Estimated by a model fitted to DFT

The Cd_Hf-Ta_Hf pair in monoclinic HfO2 was studied in surrogate HSE06, where its binding energy for E_F pinned at the conduction band's bottom equals -0.25 eV.
Within ML-predicted r2SCAN, C in interstitial configuration carrying total charge +4 in bixbyite In2O3 is found to have a migration enthalpy of 1.66 eV.